Predictions of a model fitted to DFT

When Be2PN3 (Imm2) is calculated with ML-r2SCAN meta-GGA, the CBM effective mass is 0.4 mₑ.
When P42/mnm ZnF2(100) on F-43m CdS(110) is calculated with ML-r2SCAN+rVV10 (remark: this method failed a lab check), the ideal work of separation (W_sep) is 0.7 J/m^2.
When the (10-1) surface of Ba2NbN3 (P21/c) is calculated with ML-r2SCAN meta-GGA, the ionization potential is 2.2 eV.
We ran ML-r2SCAN meta-GGA on AlFe2Co3Ge (Pnma) and found that its modulus of rigidity is 98 GPa.